Surrogate-model predictions

With surrogate r2SCAN+rVV10, we obtain for Ca3SiO(100) with an Al(110) overlayer (remark: this method failed a lab check: work of separation) a work of separation per unit area of 1.56 J/m2.